Machine-learning estimates for materials that may not exist.

Sr6La2Pu3Np3N13 (P2/m) / ML-HSE06 / predicted band gap: 0.00 eV
lanthanum tantalum niobium oxide La5Ta3Nb2O20 (C2/c, #15) / ML-HSE06 / predicted band gap: 4.80 eV
ordered SnSe0.5S0.5 (P63mc, #186) / ML-HSE06+D3 / predicted band gap: 0.42 eV
CdGaAlGeSb4 (I-4, #82) / ML-HSE06 / predicted band gap: 0.66 eV